# ML estimates

[ML-r²SCAN] DyVO4 [I41/amd], neutral O vacancy, O-rich: energy of formation = 5.81 eV
[ML-r2SCAN+rVV10] monolayer WSe2 on an Au(111) electrode: work of adhesion W_adh for rigid separation = 0.62 J m-2
[ML-HSE06] H2Mn2O5S [Pnma]: estimated E_gap = 5.09 eV
[ML-r2SCAN+rVV10] amorphous La0.5Zr0.35Hf0.15O1.75 (remark: a learned potential made the glass): material density = 6.43 g/cm3
[ML-r2SCAN+rVV10] P6/mmm La10Si8O3(10-10)/F-43m ZnTe(110) junction (remark: this method failed a lab check): ideal work of separation (W_sep) = 1.16 J m-2
[ML-r2SCAN+rVV10 with HSE06 band edges] P-3m1 HfS2(0001)/Cmc2_1 Mg2PN3(100) heterojunction: valence band offset of the film with respect to the substrate = -0.93 eV
[ML-r²SCAN] CaO16W4Zn3 [P2] (remark: without LO-TO splitting): highest optical phonon frequency at Γ = 908 cm^-1
[ML-r²SCAN] Mg3Sc/ZrO2 interface (remark: a learned potential made the glass): work of adhesion W_ad for rigid separation = 2.61 J m-2